Estimated by a model fitted to DFT

Calculations on Ru2Si (001) on NbAs (103) with surrogate r2SCAN+rVV10 yield a work of separation W_sep of 2.98 J/m2. Calculations on LaInO3 (001) on CuInS2 (101) with surrogate r2SCAN+rVV10 yield a work of separation W_sep of 1.33 J/m2. Calculations on V8N (110) on Ni (110) with surrogate r2SCAN+rVV10 yield a work of separation W_sep of 4.98 J/m2. With surrogate r2SCAN+rVV10, we obtain for I4/mmm HfH2(101) on Fm-3m NaH(100) (remark: this method failed a lab check: work of separation) a work of separation W_sep of 0.83 J/m2. With surrogate r2SCAN+rVV10, we obtain for LaP (100) on BaAgP (10-10) a work of separation W_sep of 1.02 J/m2. Calculations on BaSiO3 (001) on NaRhO2 (10-14) with surrogate r2SCAN+rVV10 yield a work of separation W_sep of 0.7 J/m2. With surrogate r2SCAN+rVV10, we obtain for BiNbO4 (010) on SnSe2 (0001) a work of separation W_sep of 0.23 J/m2. Calculations on CaSO4 (100) on LuPO4 (100) with surrogate r2SCAN+rVV10 yield a work of separation W_sep of 1.28 J/m2.